Surrogate-model predictions

monoclinic HfO2 [P21/c], carbon in an interstitial position neighboring a fluorine atom occupying an oxygen lattice site by ML-estimated HSE06 → complex binding energy for (F_O-C_i)[2-] formed from F_O[+] + C_i[3-] (> 0 is attractive) 1.55 eV